Estimated by a model fitted to DFT

monoclinic Ba<sub>2</sub>ZnO<sub>3</sub>(001)/chalcopyrite MgGeP<sub>2</sub>(001) junction
functional: ML-predicted r2SCAN+rVV10
interface separation energy: 1.4 J m-2

SiC(110) [F-43m]/hexagonal NaO(10-10) junction
functional: ML-predicted r2SCAN+rVV10
interface separation energy: 2 J m-2

P42/mnm ZnF2(100) on F-43m CdSe(100)
functional: ML-predicted r2SCAN+rVV10
interface separation energy: 0.4 J m-2

β-Co(110)/tetragonal NbP(001) junction
functional: ML-predicted r2SCAN+rVV10
interface separation energy: 4.2 J m-2